| compound | symmetry | theory | ΔE_f [eV per atom] |
|---|---|---|---|
| Li2NiF5 | #63 | ML-r2SCAN | -2.58 |
| BaZr5Pd | #174 | ML-r2SCAN | -0.05 |